ML estimates for known or invented materials (not simulated directly)

Compound & Symmetry & Functional & Phonon-limited resistivity at 300 K [μΩ cm] \\
\hline
Co$_{3}$Sn$_{7}$Pt$_{6}$ & No. 107 & ML-PBEsol+SOC & 41 \\